| Formula | Symmetry | System | Functional | Remark | Result |
|---|---|---|---|---|---|
| Se₀.₅₆S₀.₂₃Si₀.₁₃Sb₀.₀₈ glass | - | - | an ML model of a learned potential | - | mass density (ρ) 3.48 g/cc |
| In₂Rh₃CuSb₄ | P-4m2 | - | ML-r²SCAN | - | intraband plasma frequency 4.33 eV |
| interface of In₀.₁₂₅Al₀.₇₅Ga₀.₁₂₅N with AlGaN (50% Al) on GaN(10−10) | - | - | ML-HSE06 + SOC | this method failed a lab check | VBO (first layer relative to the second layer) -0.09 eV |
| NbV₂ | Cmcm | - | ML-r²SCAN | - | bulk resistivity at room temperature 63 uOhm cm |
| PdIn/O-terminated diamond(111) | - | - | ML-r2SCAN with HSE06 band edges | this method failed a lab check | Ec − EF at the interface 4.29 eV |
| K₂PdS₈O₂₆ | P-1 | Br_S center | ML-r2SCAN with HSE06 band edges | further charges may be stable | donor level (0/1+) above Ev 1.49 eV |
| MgRe₆P₁₇ | P-1 | - | ML-HSE | - | predicted Eg 0.09 eV |
| NaGa₅Se₄S₄ | P-42m | at T = 300 K | ML-r²SCAN | - | lattice thermal conductivity κl in the absence of isotopic disorder 5.1 W m-1 K-1 |
| Te8Pd18Pt9 | Fm-3m | (111) surface | ML-r²SCAN | - | r2SCAN-calculated sulfur adsorption energy ΔE_S -1.29 eV |
| Ti5Mn3Sn7O24 | P21 | - | ML-r2SCAN+U | - | ΔHf -2.38 eV/atom |
| WMnSe₃S | P-6m2 | - | ML-r2SCAN+rVV10 | without LO-TO splitting | top zone-centre optical mode 395 cm⁻¹ |
| F-43m ZnTe(110) on F-43m SiC(100) | - | - | ML-r2SCAN+rVV10 with HSE06 band edges | - | VBO (film relative to the substrate) 0.91 eV |